Please note that all values here are machine-learned estimates of the indicated method's results, not actual calculations or measurements. Some random noise has been added.

In the ML-r2SCAN+rVV10 description of the interface between Au (001) and TiSi (110) containing Cl at a coverage of 1.15 ML (remark: this method has passed no lab check, and failed one on pairs that react), the relaxed work of separation is 0.75 J m⁻².
The entry for the NbN/Ge (001) interface with an interstitial Nb atom (remark: an idealized interface) records the ML-DFT (r2SCAN) segregation energy per dopant atom as about -2.4 eV.
This section concerns the Bi4V complex in diamond-cubic Ge (remark: all defects neutral), whose total vacancy-dopant binding energy in ML-hybrid DFT (HSE06) is about 6.4 eV.
For the binding energy (positive if they attract) (between neutral defects) of a defect pair of fluorine replacing phosphorus and interstitial copper in zincblende InP (F-43m, cubic), ML-hybrid DFT (HSE06) yields about 1.02 eV.
Within ML-DFT (r2SCAN), the energy of segregation (dopant at the optimal interface site minus dopant in the semiconductor) for the In₀.₉P₀.₁O₁.₆/Si (001) interface with an interstitial Cr atom (remark: an idealized interface; a learned potential made the glass) comes to 0.1 eV.
Our ML-r2SCAN+rVV10 estimate of the work of separation (relaxed separated slabs minus the joined interface, per unit area, with the impurity on its preferred side) for an interface holding B at 6.2 atoms per nm² between Mo (110) and La₂SiO₅ (1̄01) (remark: this method failed a lab check: a work of adhesion's change between two substrates) is 1.3 J m⁻².
When Sn (100) on C49-type TiSi₂ (001) with 9.5e14 atoms/cm² of Al between them (remark: this method has passed no lab check, and failed one on pairs that react) is treated with ML-r2SCAN+rVV10, the relaxed work of separation (cost per unit area of detaching the film, with the impurity on the more favourable face) is 1.4 J m⁻².
The film-substrate work of separation (including relaxation, with the impurity remaining on the surface where it is more stable) obtained with ML-DFT (r2SCAN) for Ta (110) bonded to Sr-terminated SrHfO₃ (101) with 0.89 ML of B in between (remark: not checked against measurements) is 1.4 J m⁻².
Based on ML-hybrid DFT (HSE06), the association energy (neutral pair from neutral constituents, positive if bound) for the As–Au complex (As_Se–Au_i) in 2H-WSe2 (P6_3/mmc, hexagonal) is estimated at 1.3 eV.
Turning to Ta (110) in contact with Ni₂Si (100) across an interface containing 2.6 H atoms per square nanometre (remark: this method has passed no lab check, and failed one on pairs that react), the ML-r2SCAN+rVV10 relaxed separation work (lower of the values for leaving the impurity on the film or on the substrate) amounts to 4.3 J m⁻².
Note on the Zn_i defect where NiAs₂ (relaxed from COD 9012572) meets Si (001) (remark: an idealized interface): interface segregation energy (referenced to the dopant inside the semiconductor, negative if the best interface site attracts it) with ML-DFT (r2SCAN) is -2.0 eV.
The relaxed separation work (lower of the values for leaving the impurity on the film or on the substrate) obtained with ML-DFT (r2SCAN) for Au (001) on RuSi (110) with 1.1e15 atoms/cm² of C where the two meet (remark: not checked against measurements) is 1.1 J m⁻².
Using ML-DFT (r2SCAN), we find that the segregation energy (best interface site versus semiconductor bulk, negative values favour pile-up) for one Bi atom in place of a host Si atom at the interface of NbGe₂ (CrSi2 type) on Si (111) (remark: an idealized interface) is -1.4 eV.
